Machine-learning estimates, not calculations

film of tetragonal MnF₂(100) on hexagonal MoS₂(0001) | ML-estimated r2SCAN+rVV10 | work of separation 0.3 J/m²